Surrogate-model predictions

With estimated r2SCAN+rVV10, we obtain for Sc3InN (110) (Pm-3m) on top of SrRuO3 (100) (Pnma) a W_sep of 3.17 J m-2.